- (1 1 0) tetragonal cadmium silicon phosphide surface (I-42d): an ML model of the study of adsorption in HSE06+D4 (starting from r2SCAN's structures) energy change on chlorine adsorption using the HSE06 hybrid functional with Grimme's D4 dispersion -0.73 eV
- (2 0 1) orthorhombic Ti₃VSb₄ surface (Cmmm): an ML model of the study of adsorption in HSE06 (starting from r2SCAN's structures) HSE06 ΔE_ads(O) -1.44 eV
- Ba12Mg2ZrAs8Se4 (P2), (100) surface: an ML model of the study of adsorption in HSE06+D4 (starting from r2SCAN's structures) HSE06-D4 adsorption energy of OH -0.71 eV
- (1 0 1) orthorhombic SrNi₄B surface (Imma): ML-RPBE RPBE adsorption energy of C 1.66 eV
- (1 0 0) cubic CSn surface (F-43m): an ML model of the study of adsorption in HSE06 (starting from r2SCAN's structures) HSE06 ΔE_ads(S) -1.38 eV
- (21-31) hexagonal YCo₄B surface (P6/mmm): ML-r2SCAN meta-GGA r²SCAN adsorption energy of S -3.04 eV
- (0 0 1) monoclinic SrNi₁₄Li surface (C2/m): ML-r2SCAN meta-GGA r²SCAN adsorption energy of H -0.64 eV
- (1 0 0) cubic LiZn₂Sb surface (Fm-3m): ML-RPBE adsorption energy of CO calculated with the RPBE functional -0.15 eV
- (10-10) trigonal SnBi₂Te₃ surface (P-3m1): ML-r2SCAN meta-GGA r²SCAN adsorption energy of H 0.32 eV
- (1 0 0) monoclinic SrHf(BO₃)₂ surface (Pc): an ML model of the study of adsorption in HSE06 (starting from r2SCAN's structures) HSE06 adsorption energy of OH 1.96 eV
- NaLa3Cu6Te6S8 (C2), (100) surface: ML-RPBE RPBE adsorption energy of H 0.07 eV
- (1 0 0) monoclinic Rh₇Zn₃ surface (P2₁/m): ML-RPBE RPBE adsorption energy of O 0.62 eV
- (1 2 2) orthorhombic Cr₃Co₃B₄ surface (Amm2): ML-RPBE adsorption energy of OH calculated with the RPBE functional -0.72 eV
- (1 0 0) tetragonal ZrTi₃Si₄ surface (I4/mmm): ML-BEEF-vdW, on RPBE's structures adsorption energy ΔE_ads of CO calculated with the BEEF-vdW functional -1.17 eV
- CaPt4Ga2 (P42/mnm), (100) surface: ML-RPBE adsorption energy of NH₂ calculated with the RPBE functional -0.25 eV
- (3 1 4) tetragonal Pb₃Pd₂O₈ surface (I4/mmm): an ML model of the study of adsorption in HSE06 (starting from r2SCAN's structures) HSE06 adsorption energy of NH₃ -1.36 eV
- (10-11) rhombohedral FeNiAl₂ surface (R-3m): an ML model of the study of adsorption in HSE06 (starting from r2SCAN's structures) HSE06 ΔE_ads(H) -0.67 eV
- CuSeF (P2/m), (10-1) surface: ML-BEEF-vdW, on RPBE's structures S adsorption energy (BEEF-vdW) 0.62 eV
- (1 0 1) orthorhombic AcIrSe₃ surface (Pnma): an ML model of the study of adsorption in HSE06 (starting from r2SCAN+rVV10's structures) HSE06 ΔE_ads(O) 0.74 eV
- (20-21) hexagonal Zr₂PbN surface (P6₃/mmc): ML-RPBE RPBE adsorption energy of O -2.01 eV
- HfZrC2 (R-3m), (10-14) surface: ML-RPBE RPBE adsorption energy of O 0.02 eV
- (1 1 -1) monoclinic CoV₃O₉ surface (C2/c): ML-RPBE adsorption energy of CH₃ calculated with the RPBE functional 0.41 eV
- (1 1 0) tetragonal Sc₃NbC₂O₂ surface (P4/mmm): ML-RPBE RPBE adsorption energy of C 2.76 eV
- (0 1 -1) triclinic NaCoSn₂SeO₂ surface (P-1): ML-RPBE adsorption energy of CO calculated with the RPBE functional -0.54 eV
- CsGe2BiSe5 (P2/c), (010) surface: ML-RPBE RPBE adsorption energy of H 1.01 eV
- (10-11) rhombohedral La₄Zn₂Al surface (R-3m): ML-RPBE RPBE adsorption energy of O -2.68 eV
- (1 0 0) cubic Zr₁₅NbN₁₆ surface (Im-3m): an ML model of the study of adsorption in HSE06+D4 (starting from r2SCAN's structures) energy change on nitrogen adsorption using the HSE06 hybrid functional with Grimme's D4 dispersion -0.50 eV
- (1 0 0) monoclinic SrCaSmSiS₆ surface (P2₁/c): ML-RPBE RPBE adsorption energy of O 0.97 eV
- YIr3Ga2 (P6/mmm), (0001) surface: an ML model of the study of adsorption in HSE06 (starting from r2SCAN's structures) HSE06 ΔE_ads(S) -2.24 eV
- RhPtSb2 (Pmma), (011) surface: ML-r2SCAN meta-GGA r²SCAN adsorption energy of H -0.22 eV
- (10-110) rhombohedral ZrTiN₂ surface (R-3m): an ML model of the study of adsorption in HSE06+D4 (starting from r2SCAN's structures) energy change on fluorine adsorption using the HSE06 hybrid functional with Grimme's D4 dispersion -2.34 eV
- (1 1 1) orthorhombic OsZnSi surface (Fdd2): ML-r2SCAN meta-GGA r²SCAN adsorption energy of O -0.51 eV